ML-r2SCAN predicts that a Lu<sub>3</sub>Si<sub>5</sub>/AlGaN<sub>2</sub>(0001) stack has an interface energy of 0.07 J m-2.
ML-r2SCAN predicts that a V<sub>2</sub>H/CdTe(110) stack has an interface energy of 1.12 J m-2.
ML-r2SCAN predicts that a FeSn/InGaAs<sub>2</sub>(110) stack has an interface energy of 1.27 J m-2.
ML-r2SCAN gives Na on InGaAs2(110) an interface energy of -0.88 J m-2.
ML-r2SCAN gives HfSi2 on CdZnTe2(001) an interface energy of 0.33 J m-2.
ML-r2SCAN predicts that ZrN on AlGaN2(0001) has an interface energy of 0.60 J m-2.
ML-r2SCAN predicts that MoSi2 on BP(001) has an interface energy of 2.01 J m-2.
ML-r2SCAN predicts that a TiFe/CdTe(001) stack has an interface energy of 0.93 J m-2.
ML-r2SCAN gives YIr2 on O-terminated diamond(111) an interface energy of -3.05 J m-2.
ML-r2SCAN gives a TaN/GaN(10-10) stack an interface energy of -0.83 J m-2.
ML-r2SCAN predicts that Co2Si on Si(111), with segregated Hf has an interface energy of 0.00 J m-2.
ML-r2SCAN gives a TiAl<sub>2</sub>/Si(110) stack, with interfacial Ca an interface energy of 0.72 J m-2.
ML-r2SCAN predicts that a Nb<sub>3</sub>Os/AlAs(110) stack has an interface energy of 1.08 J m-2.
ML-r2SCAN predicts that a Hf<sub>2</sub>Pd/diamond(110) stack has an interface energy of 2.75 J m-2.
ML-r2SCAN gives a ScB<sub>2</sub>/3C-SiC(001) stack an interface energy of 2.34 J m-2.
ML-r2SCAN predicts that a NiSb/6H-SiC(0001) stack has an interface energy of 1.56 J m-2.